ML-r2SCAN+D3 predicts that non-crystalline germanium-silicon-tellurium-selenium (36 at.% Ge, 14 at.% Si, 39 at.% Te and 11 at.% Se) (remark: a learned potential made the glass) has a predicted E_gap (excl. tail states) of 1.14 eV. ML-r2SCAN gives non-crystalline Ta-Si-La-O (cation ratio Ta:Si:La = 53:36:11) (remark: a learned potential made the glass) a predicted electronic gap counting tail states of 3.86 eV. ML-r2SCAN+D3 predicts that non-crystalline silicon-arsenic-antimony-selenium (20 at.% Si, 9 at.% As, 24 at.% Sb and 47 at.% Se) (remark: a learned potential made the glass) has a predicted E_gap (excl. tail states) of 1.58 eV. ML-r2SCAN+D3 gives non-crystalline arsenic-antimony-selenium (24 at.% As, 25 at.% Sb and 51 at.% Se) (remark: a learned potential made the glass) a predicted E_gap (excl. tail states) of 1.47 eV.